{"compound": "La6Pt2AsSe3", "space_group": "C2/m", "method": "ML-r2SCAN+rVV10", "plasma frequency [eV]": 2.10}
{"compound": "intermetallic Ta2Tc3Be4", "space_group": "P21/c", "method": "ML-r2SCAN meta-GGA", "plasma frequency [eV]": 2.98}
{"compound": "Ba15V7In3Ge7 (barium vanadium indium germanide)", "space_group": "I4/mcm", "method": "ML-r2SCAN meta-GGA", "plasma frequency [eV]": 0.89}
{"compound": "MgMnFeCo4Ga", "space_group": "P4/mmm", "method": "ML-r2SCAN meta-GGA", "plasma frequency [eV]": 3.34}